# ML estimates for possibly hypothetical materials

[ML-DFT (r2SCAN)] BaMg7Se8 (F-43m), (100) slab: directionally averaged tensile surface stress = 0.11 N/m